# Machine-learning estimates for real and hypothetical materials (not first-principles results)

We ran ML-r²SCAN with HSE06 band edges on the Ge(110)/Ni3Sn4 interface (remark: this method failed a lab check) and found that its φBn is 0.63 eV.